Properties predicted by machine learning (not calculations).

ML-r²SCAN+U run on BaCo(TeO3)2 (space group Pnma) finished: C11 = 88 GPa
ML-r2SCAN run on Zr2SnGe2Te (space group Cmcm) finished: C11 = 181 GPa
ML-r2SCAN run on Sr2Pd3As3 (space group Immm) finished: C11 = 136 GPa
ML-r2SCAN run on LaHfAu4 (space group P4/mmm) finished: C11 = 147 GPa
ML-r2SCAN run on Ba2MgIrO6 (space group R-3m) finished: C11 = 191 GPa
ML-r²SCAN+U run on Ba3Cd3CoP6C24O (space group P-1) finished: C11 = 335 GPa
ML-r²SCAN+rVV10 run on TaCr4Se2Cl2O10 (space group P4/m) finished: C11 = 131 GPa
ML-r2SCAN run on La3Hf3NbIn2Pt4 (space group P4mm) finished: C11 = 151 GPa
ML-r2SCAN run on CrMn2CoP2 (space group Pmc21) finished: C11 = 245 GPa
ML-r2SCAN run on Hf4VB6 (space group P-3) finished: C11 = 495 GPa
ML-r²SCAN+U run on CaZnCo2F8 (space group Cmmm) finished: C11 = 204 GPa
ML-r²SCAN+U run on Ta4SnMo3Se12S4 (space group P21) finished: C11 = 132 GPa
ML-r2SCAN run on NiRhP (space group Pnma) finished: C11 = 310 GPa
ML-r2SCAN run on La2GeSb2Te2 (space group I4/mmm) finished: C11 = 103 GPa
ML-r2SCAN run on Ti2InAl (space group P4/mmm) finished: C11 = 187 GPa
ML-r2SCAN run on Cu6NbTaSe8 (space group P-42m) finished: C11 = 78 GPa
ML-r2SCAN run on CrPa2O7 (space group R-3m) finished: C11 = 341 GPa
ML-r²SCAN+rVV10 run on Ba2PdFe (space group R3m) finished: C11 = 44 GPa
ML-r2SCAN run on Ti4AlC2In (space group P-6m2) finished: C11 = 318 GPa
ML-r2SCAN run on Hf3AlIr9Pd3 (space group P6/mmm) finished: C11 = 438 GPa
ML-r²SCAN+rVV10 and r²SCAN run on RbSnAs (space group P63mc) finished: C11 = 66 GPa
ML-r2SCAN run on PtIr5S8 (space group F-43m) finished: C11 = 196 GPa
ML-r2SCAN run on BaZn5 (space group I4mm) finished: C11 = 89 GPa
ML-r²SCAN+rVV10 run on MnTeS (space group P2/m) finished: C11 = 83 GPa